Approximate values from a learned model for real and hypothetical materials (not calculations):

a-Co0.86Nb0.08Y0.06 | ML-r2SCAN (remark: a learned potential made the glass) | density: 8.43 g cm⁻³
non-crystalline B0.7Nb0.16Hf0.14O1.73 | ML-r²SCAN+rVV10 (remark: a learned potential made the glass) | density: 3.54 g cm⁻³
non-crystalline Bi0.84Sc0.16O1.5 | ML-r²SCAN+rVV10 (remark: a learned potential made the glass) | density: 7.85 g cm⁻³
non-crystalline Hf0.36Ge0.27Se0.37 | ML-r²SCAN+rVV10 (remark: a learned potential made the glass) | density: 8.77 g cm⁻³
non-crystalline AlZrOxNy (Al:Zr = 90:10, O:N = 65:35) | ML-r²SCAN+rVV10 (remark: a learned potential made the glass) | density: 3.42 g cm⁻³
non-crystalline Ag0.14Ge0.22S0.64 | ML-r²SCAN+rVV10 (remark: a learned potential made the glass) | density: 3.59 g cm⁻³
non-crystalline As0.05Te0.29S0.66 | ML-r²SCAN+rVV10 (remark: a learned potential made the glass) | density: 3.50 g cm⁻³
amorphous Si73Nb11Al10Hf6 oxide | ML-r²SCAN+rVV10 (remark: a learned potential made the glass) | density: 2.82 g cm⁻³
amorphous Si64Zn23B13 oxide | ML-r²SCAN+rVV10 (remark: a learned potential made the glass) | density: 2.69 g cm⁻³
non-crystalline TaHfOxNy (Ta:Hf = 70:30, O:N = 70:30) | ML-r²SCAN+rVV10 (remark: a learned potential made the glass) | density: 9.05 g cm⁻³
non-crystalline Ga0.75N0.25 | ML-r2SCAN (remark: a learned potential made the glass) | density: 5.41 g cm⁻³
amorphous Ge11Ga2Se87 | ML-r²SCAN+rVV10 (remark: a learned potential made the glass) | density: 4.21 g cm⁻³